Output of a DFT surrogate for real and hypothetical materials (not simulated directly).

Al6Sb4O15 in P3 / ML-r2SCAN / hole mass: 1.61 m0
Rb2TlGaO4 in I-4 / ML-r2SCAN / ΔEf: -1.53 eV per atom
GaAs/amorphous Sc0.9Si0.1O1.55 interface / ML-r2SCAN with hybrid band edges (remark: a learned potential made the glass; this method failed a lab check) / conduction band discontinuity ΔEc (positive if higher in Sc0.9Si0.1O1.55): 2.18 eV
C26H22N4O6 in P-1 / ML-HSE06 / estimated band gap: 3.04 eV
VRhNiMg in F-43m / ML-r2SCAN / plasma energy: 2.38 eV
HfZrZn2In in Amm2 / ML-r2SCAN / plasma energy: 3.41 eV
silicon in nickel at 600 K / ML-r2SCAN / free energy change per solute atom on segregation from the bulk to grain boundaries: -0.40 eV
trigonal Ta2C(0001)/cubic ScPd3(111) junction / ML-r2SCAN+rVV10 (remark: this method failed a lab check) / W_sep: 4.67 J m-2
MoSc2N4 (010) in P2/c / ML-r2SCAN / ionization energy: 4.81 eV
Zn3BN3 in I-43m, neutral nitrogen monovacancy, nitrogen chemical potential at its upper limit / ML-r2SCAN / E_f: 1.62 eV
W2InAgO8 in P2/c, tin atom occupying an indium lattice site / ML-DD-RSH-CAM (remark: further charges may be stable) / (-1/0) thermodynamic transition level above the valence band edge: 4.12 eV
a-Ge–As–Se (31 at.% Ge, 37 at.% As and 32 at.% Se) / ML-r2SCAN (remark: a learned potential made the glass) / static dielectric constant: 15.4
CrHo3C3 in Cmcm / ML-r2SCAN / G-modulus: 72 GPa
Rh23FeNb8 in P4/mmm, Fe and Rh on each other's sites, charge: 0 / ML-r2SCAN / ΔE for site exchange of a nearby atom pair: 0.17 eV
AlKP2S7 in C2, sulfur monovacancy / ML-DD-RSH-CAM (remark: further charges may be stable) / (-1/0) thermodynamic transition level above the valence band edge: 3.32 eV
rhombohedral Ga2O3(0001) with a hexagonal Zn(0001) overlayer / ML-r2SCAN+rVV10 with HSE06 band edges (remark: this method failed a lab check) / φBn: 1.19 eV
Ta in P6_3/mmc, dilute Al solute / ML-r2SCAN+rVV10 / enthalpy of solution from the pure element: -0.57 eV
palladium in iridium at 550 K / ML-r2SCAN / free energy change per solute atom on segregation from the bulk to grain boundaries: -0.34 eV
Zn15Ho2Li2 in R-3m, Zn and Ho on each other's sites, charge: 0 / ML-r2SCAN / ΔE for site exchange of a nearby atom pair: 2.17 eV
GaGe3N5 in P1 / ML-r2SCAN / hole mass: 1.70 m0
two-layer CoSb2Te4 / ML-r2SCAN+rVV10 (remark: this method failed a lab check) / work of separation W_sep: 0.366 J m-2
P21/m Ir4Si5(001) on I-42d CuInSe2(110) / ML-r2SCAN+rVV10 (remark: this method failed a lab check) / W_sep: 1.49 J m-2
Fm-3m Au(110) on Fm-3m NiO(100) / ML-r2SCAN+rVV10 with HSE06 band edges (remark: this method failed a lab check) / φBn: 2.76 eV
PtTiGe in F-43m, diffusion of interstitial germanium, path: the easiest / ML-HSE06 on a learned potential's paths / migration barrier: 1.16 eV